Rough figures, taken from calculations and perturbed at random.

If approximate DFT-r2SCAN is used for a Zr–Zr defect pair (Zr_Hf–Zr_Hf) in m-HfO2, the resulting lowest energy found relative to the nearest-neighbour configuration for defects 4.54 Å apart in charge state 0 is 0.2 eV.
Estimated lowest energy found relative to the nearest-neighbour configuration for defects 3.94 Å apart in charge state 0 for a N–Sn defect pair (N_O–Sn_Ga) in InGaZnO4 (P2/m, No. 10, ordered alloy) (approximate DFT-r2SCAN): about 0.51 eV.
With exchange and correlation described by approximate DFT-r2SCAN, the lowest energy found relative to the nearest-neighbour configuration for defects 4.28 Å apart in charge state +3 for a Nb–vacancy defect pair (Nb_Hf–Vac_O) in baddeleyite-type HfO2 is about 0.18 eV.
For reference, the approximate DFT-r2SCAN lowest energy found relative to the nearest-neighbour configuration for defects 5.06 Å apart in charge state +1 for O on S's site next to Re on W's site in 2H-WS2 (P63/mmc) is about -0.2 eV.
Within approximate DFT-r2SCAN, the lowest energy found relative to the nearest-neighbour configuration for defects 3.73 Å apart in charge state -1 for an As–Cd defect pair (As_N–Cd_Ga) in GaN (remark: As_N–Cd_Ga can rearrange into a lower defect) comes to -0.28 eV.
Turning to an oxygen–yttrium divacancy (Vac_O–Vac_Y) in C-type Y2O3, the approximate DFT-r2SCAN lowest energy found relative to the nearest-neighbour configuration for defects 4.97 Å apart in charge state -1 amounts to 1.53 eV.
For C on N's site next to Sc on Al's site in wurtzite AlN (P63mc), the lowest energy found relative to the nearest-neighbour configuration for defects 4.37 Å apart in charge state -1 at the approximate DFT-r2SCAN level of theory is -0.1 eV.
The value we adopt for the approximate DFT-r2SCAN lowest energy found relative to the nearest-neighbour configuration for defects 5.44 Å apart in charge state -1 of a Cl–vacancy defect pair (Cl_Te–Vac_Cd) in CdTe is 0.8 eV.
In the case of a Ga–Si defect pair (Ga_Ge–Si_Ge) in Ge, the lowest energy found relative to the nearest-neighbour configuration for defects 4.71 Å apart in charge state -1 from approximate DFT-r2SCAN is about -0.30 eV.
